Wherever a method is named below, the value is a machine-learned estimate of what it would give, not a calculation or measurement. Some random noise has been added.

Using estimated HSE06, we find that the pair binding strength (energy by which the neutral pair lies below its separate neutral constituents) for Si3N4 (P63/m) with Be on the Si sublattice sitting right next to interstitial Li is about 4.8 eV.
Here the pairwise binding energy for Ca substituting for W as a nearest neighbour of an added Li atom on top of the layer in monolayer WS2 (remark: all defects neutral) is given by estimated HSE06 as 2.1 eV.
The estimated r2SCAN interfacial dopant segregation energy for Bi on a host lattice site sitting between the Zn film and the SiGe(110) surface (remark: an idealized interface) is -1.3 eV.
Q: What is the estimated HSE06 binding energy for zinc-blende GaAs with an extra Pd atom between lattice sites sitting right next to the Pt_i defect (remark: all defects neutral)? A: about 0.71 eV.
For a layer of Ni(001) on a substrate of Al2O3(11-20) (corundum structure) with F impurities at 9.8e14 cm⁻² sandwiched between them (remark: not checked against measurements), we find the estimated r2SCAN interfacial work of separation to be about 1.65 J/m2.
Estimated r2SCAN+rVV10 work of adhesion (energy per area to part the interface into relaxed surfaces, leaving the impurity where the energy is lower) for Al3Sc(111) on Ti-ended TiB2(0001) (aluminium diboride structure) with C impurities at 6.8e14 cm⁻² trapped beneath the film (remark: this method has passed no lab check, and failed one on pairs that react): about 4.08 J/m2.
